# A fitted model's guesses for known or invented materials (not first-principles results)

[ML-r²SCAN] RbNdAs4O12 in C2/c, No. 15: ε_s = 8
[ML-HSE06 + SOC] Si0.125Ge0.875/Ge heterostructure on ZnS0.375Te0.625(110) (remark: this method failed a lab check): valence-band edge of the first layer above that of the second layer = -0.1 eV
[ML-HSE06 + SOC] Cu/AlSb0.625P0.375 heterostructure on Si0.4375Ge0.5625(001) (remark: this method failed a lab check): conduction-band edge of the second layer above that of the first layer = -0.2 eV
[ML-r²SCAN] Li2AlIn3Ag2Te8 in P21/c, No. 14: estimated electronic band gap = 1.5 eV
[ML-r²SCAN+U] iron palladium oxide (Fe3PdO6) in R3, No. 146: effective mass of electrons = 3 mₑ
[ML-r²SCAN] barium gallium silicide (Ba5GaSi2) in I4/mcm, No. 140: electron-phonon resistivity at 300 K = 196 μΩ cm
[ML-r²SCAN] Au-Zn-Al compound Au4Zn5Al in C2/m, No. 12: electron-phonon resistivity at 300 K = 12 μΩ cm
[ML-r²SCAN+rVV10] ZrHSI in R3m, No. 160: estimated electronic band gap = 1.9 eV